| Formula | Space group | Theory | Result |
|---|---|---|---|
| tetragonal TlAlCs₄F₈ | P-4m2, #115 | ML-r2SCAN | transverse sound speed 1.38 km/s |
| orthorhombic Be₂AsN₃ | Cmc2₁, #36 | ML-r2SCAN | estimated gap slope with log volume -1.52 eV |